# Approximate values from a learned model for real and hypothetical materials (not first-principles results)

[ML-r²SCAN] Nd2InCu2Bi8Au5 (space group P4/mmm): resistivity at 300 K = 50 μΩ cm
[ML-r²SCAN with HSE06's shift] amorphous As37Se32S31 (remark: a learned potential made the glass; this method failed a lab check): predicted Tauc gap = 1.76 eV